At the ML-r²SCAN+rVV10 level, Ga$_{11}$Zn$_4$AlHf$_4$Li$_2$ (I4/mmm) shows a formation energy per atom of -0.35 eV atom⁻¹.
According to ML-DFT (r2SCAN), a (1 1 1)-oriented surface of rubidium cesium indium fluoride (Rb$_2$CsInF$_6$) (Fm$\bar{3}$m) has an ionization potential (IP) of 6.46 eV.
At the ML model of a dielectric-dependent hybrid with spin–orbit coupling level, PbSnO3/Sr0.5Pb0.5ZrO3 on Ba0.5Sr0.5ZrO3(001) (remark: this method failed a lab check) shows a conduction band step from PbSnO$_3$ to Sr$_{0.5}$Pb$_{0.5}$ZrO$_3$ of 1.72 eV.
According to ML-DFT (r2SCAN), AgTe$_4$Cu$_3$Cr$_8$O$_{32}$ (0 2 1) (P$\bar{1}$) has an ionization potential (IP) of 6.33 eV.
According to ML-r²SCAN and r²SCAN+rVV10, Tl$_2$GeS$_3$ (P$\bar{1}$) has a low-frequency dielectric constant of 20.2.
According to ML-DFT (r2SCAN), intermetallic MnInCo$_{14}$Rh$_8$ (P$\bar{6}$2c) has a formation energy per atom of 0.00 eV atom⁻¹.
According to ML-r²SCAN+rVV10, amorphous silicon aluminum titanium boron oxide (Al/(Si+Al+Ti+B) = 0.12, Ti/(Si+Al+Ti+B) = 0.08, B/(Si+Al+Ti+B) = 0.08) (remark: a learned potential made the glass) has a gravimetric density of 2.31 g cm⁻³.
According to ML-hybrid DFT (HSE06), BaSr2Hf2O7 (I4/mmm) has an optical permittivity ε$_{opt}$ of 3.80.
According to ML-DFT (r2SCAN), H in Al at 750 K has a free energy of solute segregation to grain boundaries of -0.18 eV.
According to ML-DFT (r2SCAN), VP$_4$ in contact with ZnSe(110) has an interface energy per unit area of 1.23 J/m^2.
At the ML-hybrid DFT (HSE06) level, Y$_{16}$Ge$_4$Te$_2$Se$_9$S (C2/m) shows an estimated band-gap energy of 0.00 eV.
At the ML-DFT (r2SCAN) level, amorphous Ni–Al–B–N (52 at.% Ni, 9 at.% Al, 23 at.% B and 16 at.% N) (remark: a learned potential made the glass) shows an energy of formation from the elements of -0.19 eV atom⁻¹.
At the ML-r²SCAN+rVV10 level, Re$_3$Cs$_6$CCl$_{12}$F$_7$ (C2/m) shows an estimated band-gap energy of 1.50 eV.
According to ML-DFT (r2SCAN), intermetallic Ba$_4$In$_7$Pd$_7$Pt$_3$ (P$\bar{1}$) has an intraband plasma frequency of 3.18 eV.
At the ML-DFT (r2SCAN) level, NaRbF6 (R-3) shows a m$_h$* of 13.9 m₀.
At the ML-DFT (r2SCAN) level, Cl and Te on each other's sites in Sm2TeCl4 (C2/c) (charge: 0) shows an energy required to interchange two atoms on nearby lattice sites of 0.75 eV.